# Properties predicted by machine learning for materials that may not exist (not first-principles results)

Compound; Theory; Remark; Work of interfacial separation per unit area [J/m2]
RuAl(110)/O-terminated delafossite-structured PtCoO2(0001); ML-r2SCAN+rVV10; this method failed a lab check; 3.56
RuAl(110)/zircon-structured HfSiO4(101); ML-r2SCAN+rVV10; this method failed a lab check; 1.43
Bi(0001)/wurtzite-structured ZnO(10−10); ML-r2SCAN+rVV10; this method failed a lab check; 0.58
V(110) on SiC(11−20) (4H structure); ML-r2SCAN+rVV10; this method failed a lab check; 4.39